amorphous Ga54Zn30In9Se7 oxide / ML-r²SCAN+rVV10 (remark: a learned potential made the glass) / Young's modulus 99 GPa
(HfO2)0.66(WO3)0.34 glass / ML-r²SCAN+rVV10 (remark: a learned potential made the glass) / Young's modulus 87 GPa